Estimates, from a fitted model

For each compound: ML-estimated direct gap [electron-volts]; ML-estimated highest phonon frequency [cm⁻¹]; ML-estimated total thermal conductivity [W m⁻¹ K⁻¹]
Y6Te3N4: 1.73 540 3.74
LaMoN3: 1.91 850 7.6
LiTlI4: 1.92 250 0.359
LiScOSe: 3.17 560 3.72
B0.95Al0.05As: 3.00 730 372
Al0.3In1.7O3: 3.73 690 7.7
MgNaAsO4: 5.94 910 3.44
Mg3Tm2S6: 3.60 360 2.20
O3Si2: 6.00 1100 14.1
GeS0.21Se0.79: 1.26 280 1.39
RbBaS4Sb: 3.00 400 0.87
HfCu2Se4: 0.79 250 1.09
P3H5C2SBr4N4: 3.73 2800 1.62
Ba0.61Sr0.39TiO3: 3.71 660 3.82
Y0.3Ga0.7N: 3.45 720 7.8
YDyO3: 6.19 620 3.72
TeS3: 2.06 400 1.60
Ca2.47Tm1.53Bi3: 0.46 190 1.48
ZnAsS3: 2.79 420 1.55
Rb3AsS4: 3.38 440 0.93
Co3FeO4: 2.37 480 6.6
P6_3/mmc Si3H18Ga3Bi2I9: 3.08 2100 1.12
Cr0.5Mo0.5PbO4: 2.84 930 1.28
PrON3: 4.23 1800 2.88
Pnma Cd2SiS4: 3.63 540 1.48
Ca0.6Eu0.4TiO3: 2.39 760 2.38
RbN7: 5.38 2200 1.83
Ga0.7Sb1.3Te0.15: 0.86 230 2.40
Bi6FeSmO12: 2.45 660 1.06
EuRbCl4: 2.73 260 1.30
NiB3P3: 1.38 780 17.6
Na2Nb4Ge3Pb3S20: 2.03 490 0.75